ML estimates for possibly hypothetical materials (not simulated directly):

Task: estimate the ML-r²SCAN result for the N impurity in Ni at T = 600 K.
Answer: GB segregation free energy -0.85 eV

Q: What does ML-r²SCAN give for the Co impurity in Rh at T = 600 K?
A: The GB segregation free energy is -0.18 eV.

Task: estimate the ML-r²SCAN result for the Na impurity in Ta at T = 450 K.
Answer: GB segregation free energy -1.04 eV

Task: estimate the ML-r²SCAN result for the Ta impurity in W at T = 550 K.
Answer: GB segregation free energy -0.22 eV

Q: What does ML-r²SCAN give for the Sc impurity in Cu at T = 500 K?
A: The GB segregation free energy is -0.84 eV.

Q: What does ML-r²SCAN give for the Cr impurity in Cu at T = 650 K?
A: The GB segregation free energy is -0.30 eV.

Task: estimate the ML-r²SCAN result for the Fe impurity in Cu at T = 700 K.
Answer: GB segregation free energy -0.14 eV

Q: What does ML-r²SCAN give for the S impurity in Ni at T = 450 K?
A: The GB segregation free energy is -1.27 eV.

Q: What does ML-r²SCAN give for the H impurity in Al at T = 650 K?
A: The GB segregation free energy is -0.19 eV.

Q: What does ML-r²SCAN give for Tc in Al at 550 K?
A: The GB segregation free energy is -0.28 eV.

Task: estimate the ML-r²SCAN result for the Mn impurity in Cu at T = 800 K.
Answer: GB segregation free energy -0.23 eV

Q: What does ML-r²SCAN give for the H impurity in Ta at T = 750 K?
A: The GB segregation free energy is -0.60 eV.

Task: estimate the ML-r²SCAN result for the Bi impurity in Cu at T = 500 K.
Answer: GB segregation free energy -1.04 eV

Task: estimate the ML-r²SCAN result for the Cr impurity in Co at T = 900 K.
Answer: GB segregation free energy -0.20 eV

Q: What does ML-r²SCAN give for Pd in Ru at 500 K?
A: The GB segregation free energy is -0.39 eV.

Q: What does ML-r²SCAN give for the W impurity in Pd at T = 750 K?
A: The GB segregation free energy is -0.15 eV.

Task: estimate the ML-r²SCAN result for the Sb impurity in Ti at T = 800 K.
Answer: GB segregation free energy -0.30 eV

Task: estimate the ML-r²SCAN result for the H impurity in Ag at T = 550 K.
Answer: GB segregation free energy 0.00 eV

Q: What does ML-r²SCAN give for the Se impurity in Ti at T = 450 K?
A: The GB segregation free energy is -0.60 eV.

Q: What does ML-r²SCAN give for the N impurity in Mo at T = 550 K?
A: The GB segregation free energy is -2.17 eV.

Task: estimate the ML-r²SCAN result for the Te impurity in Al at T = 750 K.
Answer: GB segregation free energy -1.07 eV

Task: estimate the ML-r²SCAN result for the Ti impurity in Ni at T = 600 K.
Answer: GB segregation free energy -0.40 eV

Task: estimate the ML-r²SCAN result for the Re impurity in Ti at T = 850 K.
Answer: GB segregation free energy -0.44 eV

Q: What does ML-r²SCAN give for La in Ag at 800 K?
A: The GB segregation free energy is -0.89 eV.